Surrogate-model predictions for real and hypothetical materials (not first-principles results):

We ran ML-HSE06 hybrid DFT on LaYCrCoPt2O12 [P21/c] and found that its estimated energy band gap is 1.0 eV.

We ran ML-HSE06 hybrid DFT on NbN2H [R3m] and found that its estimated energy band gap is 2.5 eV.

When potassium copper silver arsenide (K4CuAgAs2) [C2/m] is calculated with ML-HSE06 hybrid DFT, the estimated energy band gap is 1.8 eV.

When tin selenide (SnSe) [P213] is calculated with ML-HSE06 hybrid DFT, the estimated energy band gap is 1.5 eV.

When Sc2AsO4I [P-1] is calculated with ML-HSE06 hybrid DFT, the estimated energy band gap is 3.7 eV.

We ran ML-HSE06 hybrid DFT on cesium strontium neptunium selenide (Cs3Sr2NpSe6) [P-1] and found that its estimated energy band gap is 1.4 eV.

We ran ML-HSE06 hybrid DFT on RaBaHfSnO6 [F-43m] and found that its estimated energy band gap is 5.5 eV.

We ran ML-HSE06 hybrid DFT on GeMnIn2O6 [R3] and found that its estimated energy band gap is 2.0 eV.

When Ba4Ce8Ni4S15O5 [C2221] is calculated with ML-HSE06 hybrid DFT, the estimated energy band gap is 1.5 eV.

We ran ML-HSE06 hybrid DFT on Tl3NbSe2S2 [Fmm2] and found that its estimated energy band gap is 2.3 eV.

We ran ML-HSE06 hybrid DFT on barium scandium molybdenum oxide (BaSc2MoO6) [P1] and found that its estimated energy band gap is 1.8 eV.

We ran ML-DD-r2SCANH with spin-orbit coupling on C17H20O2 [P-1] and found that its estimated energy band gap is 5.9 eV.

We ran ML-evGW0 on magnesium scandium gallium sulfide (MgScGaS4) [Pnma] and found that its estimated energy band gap is 3.8 eV.

We ran ML-HSE06 hybrid DFT on Cu2MgGeTeS3 [Cm] and found that its estimated energy band gap is 1.6 eV.

When Sr3O2 [P-3m1] is calculated with ML-HSE06 hybrid DFT, the estimated energy band gap is 0.0 eV.

We ran ML-HSE06 hybrid DFT on Y8Nb4CoP3Se [Pbam] and found that its estimated energy band gap is 0.0 eV.